Estimated by a model fitted to DFT

Compound  Method  Remark  Work of separation W$_{sep}$ [J/m²]
cubic C(111)/InI(010) stack  estimated r2SCAN+rVV10  -  1.15
ZrW$_2$(110)/TaAs(103) stack  estimated r2SCAN+rVV10  -  3.64
NaCl(110)/Ba$_3$P$_2$O$_8$(0001) stack  estimated r2SCAN+rVV10  -  0.36
ScB$_2$(0001)/Ti$_3$AlC$_2$(0001) stack  estimated r2SCAN+rVV10  -  8.8
Tm$_2$O$_2$S(0001)/Se(10-10) stack  estimated r2SCAN+rVV10  -  0.36
LiPb(11-20)/Cr(111) stack  estimated r2SCAN+rVV10  -  2.08
TaAs$_2$(20-1)/ZnO(10-10) stack  estimated r2SCAN+rVV10  this method failed a lab check: work of separation  1.12
R-3m Sb(0001) on P-4m2 Ga2AsP(100) [zincblende (110)]  estimated r2SCAN+rVV10  this method failed a lab check: work of separation  0.42
MgPdF$_6$(0001)/Bi$_2$O$_2$Se(103) stack  estimated r2SCAN+rVV10  -  0.92
V(100)/V$_3$B$_2$(100) stack  estimated r2SCAN+rVV10  -  5.72
Fm-3m Co2MnSi(111) on Fm-3m BaF2(111)  estimated r2SCAN+rVV10  this method failed a lab check: work of separation  0.73
TaIr$_3$(100)/NiSi$_2$(111) stack  estimated r2SCAN+rVV10  -  4.56